ML estimates for real and hypothetical materials (not simulated directly):

1. TmOI (001) [P4/nmm]/MoTe2 (0001) [P6_3/mmc], lattice match 2: ML-r2SCAN+rVV10 shortest nearest-neighbor distance across the interface 3.89 angstrom
2. Cr3Ta2W [Cmmm]: ML-r²SCAN spin polarization ratio at the Fermi level -47 %
3. F12O4Ta3V [P-3]: ML-r2SCAN+rVV10 highest long-wavelength LO phonon frequency ωLO 1056 cm^-1
4. Au2KLaSb2 [P6_3/mmc]: ML-r²SCAN imaginary dielectric function ε2 (interband only) at 0.5 eV 9.6